Neural-network predictions for known or invented materials (not simulated directly)

formula  space group  theory  bulk modulus B0 [GPa]
rhombohedral ZnSc₂Sr  No. 166  ML-DFT (r2SCAN)  35.3